Machine-learning estimates, not calculations

cubic MgS(100) covered by hexagonal Ho(10-10) by ML-estimated r2SCAN+rVV10 (remark: this method failed a lab check: work of separation) -> work of separation 1.14 J/m2
cubic Ni3Si(110) covered by cubic V3Sn(110) by ML-estimated r2SCAN+rVV10 -> work of separation 6.24 J/m2
rhombohedral CaSnO3(01-12) covered by cubic GaAs(110) by ML-estimated r2SCAN+rVV10 -> work of separation 1.05 J/m2
orthorhombic Al4CO4(010) covered by orthorhombic ZrSi2(001) by ML-estimated r2SCAN+rVV10 (remark: this method failed a lab check: work of separation) -> work of separation 0.97 J/m2